# Properties predicted by machine learning for real and hypothetical materials (not calculations)

We ran ML-r2SCAN on the (001) surface of K2AgVS4 (Fddd) and found that its ionization potential (IP) is 4.78 eV.
We ran ML-r2SCAN on the (001) face of tetragonal BaBi2Se2F4 (I4/mmm, tetragonal) and found that its ionization potential (IP) is 6.09 eV.
We ran ML-r²SCAN+rVV10 on the (10-1) face of monoclinic KMgSbTe3 (P21/m, monoclinic) and found that its ionization potential (IP) is 4.14 eV.
When the (1-10) surface of TiNbSbO6 (P-1) is calculated with ML-r²SCAN+U, the ionization potential (IP) is 6.99 eV.
We ran ML-r²SCAN+rVV10 on the (101) face of tetragonal Ag2LiSbTe4 (I-42m, tetragonal) and found that its ionization potential (IP) is 5.21 eV.
We ran ML-r2SCAN on the (110) face of tetragonal BeCdGe2Sb4 (I-4, tetragonal) and found that its ionization potential (IP) is 4.78 eV.
When the (100) face of monoclinic Zn2MoO5 (C2/c, monoclinic) is calculated with ML-r2SCAN, the ionization potential (IP) is 6.95 eV.
When the (001) face of monoclinic SrLa2CoO6 (P2/m, monoclinic) is calculated with ML-r2SCAN, the ionization potential (IP) is 3.53 eV.
We ran ML-r2SCAN on the (10-10) face of hexagonal LaZnAl11O19 (P63mc, hexagonal) and found that its ionization potential (IP) is 6.05 eV.
When the (100) face of monoclinic NdTe2 (neodymium ditelluride) (P21/c, monoclinic) is calculated with ML-r²SCAN+rVV10 (remark: 4f levels left out), the ionization potential (IP) is 5.19 eV.
We ran ML-r2SCAN on the (112) face of tetragonal MgSr2SiO5 (I4/mcm, tetragonal) and found that its ionization potential (IP) is 3.28 eV.
When the (312) surface of PbAl4S8 (C2/m) is calculated with ML-r2SCAN, the ionization potential (IP) is 6.38 eV.
We ran ML-r2SCAN on the (010) face of monoclinic ordered RbBr0.5Cl2.5 (P21/m, monoclinic) and found that its ionization potential (IP) is 6.72 eV.
We ran ML-r2SCAN on the (001) surface of NaPb2MnYSe5 (Cm) and found that its ionization potential (IP) is 4.18 eV.
When the (001) face of tetragonal CuPdO2 (P42/mmc, tetragonal) is calculated with ML-r²SCAN+U+rVV10, the ionization potential (IP) is 5.65 eV.
We ran ML-r2SCAN on the (100) face of tetragonal InTaS4 (P4122, tetragonal) and found that its ionization potential (IP) is 6.29 eV.
We ran ML-r2SCAN on the (010) face of orthorhombic NaGaS2 (Pna21, orthorhombic) and found that its ionization potential (IP) is 6.04 eV.
When the (110) surface of Sr3Te4 (C2/c) is calculated with ML-r²SCAN+U+rVV10, the ionization potential (IP) is 4.67 eV.
We ran ML-r2SCAN on the (100) face of tetragonal TlAg2InS4 (I-4, tetragonal) and found that its ionization potential (IP) is 5.74 eV.
When the (101) face of orthorhombic RbTlS (Pnma, orthorhombic) is calculated with ML-PBEsol, the ionization potential (IP) is 3.22 eV.
When the (010) face of monoclinic Al5As3Te3 (Pc, monoclinic) is calculated with ML-r²SCAN+rVV10, the ionization potential (IP) is 5.36 eV.
When the (101) face of monoclinic Ga3MoO6 (C2, monoclinic) is calculated with ML-r²SCAN+U, the ionization potential (IP) is 5.64 eV.
We ran ML-r2SCAN on the (01-1) face of triclinic Ca12Hf5GeO24 (P-1, triclinic) and found that its ionization potential (IP) is 4.86 eV.
We ran ML-r²SCAN+D4 on the (010) face of orthorhombic MgAs2Se4 (Imm2, orthorhombic) and found that its ionization potential (IP) is 5.43 eV.